# ML estimates for possibly hypothetical materials (not simulated directly)

ML-r²SCAN with HSE06 band edges run on Nb₃Rh/gallium nitride (101̄0) metal-semiconductor junction (remark: this method failed a lab check) finished: E_c − E_F at the interface = 0.81 eV
ML-r²SCAN with HSE06 band edges run on TiAl₂/α-Ga₂O₃ (112̄0) metal-semiconductor junction (remark: this method failed a lab check) finished: E_c − E_F at the interface = 0.15 eV
ML-r²SCAN with HSE06 band edges run on ScIr/6H-SiC (0001) metal-semiconductor junction (remark: this method failed a lab check) finished: E_c − E_F at the interface = 1.13 eV
ML-r²SCAN with HSE06 band edges run on ScIr/InGaP₂ (001) metal-semiconductor junction (remark: this method failed a lab check) finished: E_c − E_F at the interface = 0.62 eV
ML-r²SCAN with HSE06 band edges run on erbium dihydride/indium phosphide (110) metal-semiconductor junction (remark: this method failed a lab check; 4f levels left out) finished: E_c − E_F at the interface = 0.11 eV
ML-r²SCAN with HSE06 band edges run on copper monotelluride/indium arsenide (001) metal-semiconductor junction (remark: this method failed a lab check) finished: E_c − E_F at the interface = -0.41 eV
ML-r²SCAN with HSE06 band edges run on Hf₂Ga₃/SiGe (001) metal-semiconductor junction (remark: this method failed a lab check) finished: E_c − E_F at the interface = 0.52 eV
ML-r²SCAN with HSE06 band edges run on yttrium diboride/zinc telluride (001) metal-semiconductor junction (remark: this method failed a lab check) finished: E_c − E_F at the interface = 0.89 eV
ML-r²SCAN with HSE06 band edges run on triiron silicide/4H-SiC (0001̄) metal-semiconductor junction (remark: this method failed a lab check) finished: E_c − E_F at the interface = 1.21 eV
ML-r²SCAN with HSE06 band edges run on HfGa₂/zinc selenide (001) metal-semiconductor junction (remark: this method failed a lab check) finished: E_c − E_F at the interface = 0.98 eV
ML-r²SCAN with HSE06 band edges run on Re₃B/F-terminated diamond (110) metal-semiconductor junction (remark: this method failed a lab check) finished: E_c − E_F at the interface = 1.15 eV
ML-r²SCAN with HSE06 band edges run on Cr₃Ga/germanium (111) metal-semiconductor junction (remark: this method failed a lab check) finished: E_c − E_F at the interface = 0.56 eV
ML-r²SCAN with HSE06 band edges run on Hf₂Cu/germanium (001) metal-semiconductor junction (remark: this method failed a lab check) finished: E_c − E_F at the interface = 0.42 eV
ML-r²SCAN with HSE06 band edges run on V₃Pt/AlGaN₂ (0001) metal-semiconductor junction (remark: this method failed a lab check) finished: E_c − E_F at the interface = 0.91 eV
ML-r²SCAN with HSE06 band edges run on rhodium/6H-SiC (0001̄) metal-semiconductor junction (remark: this method failed a lab check) finished: E_c − E_F at the interface = 1.06 eV
ML-r²SCAN with HSE06 band edges run on TaPt₃/O-terminated diamond (111) metal-semiconductor junction (remark: this method failed a lab check) finished: E_c − E_F at the interface = 3.50 eV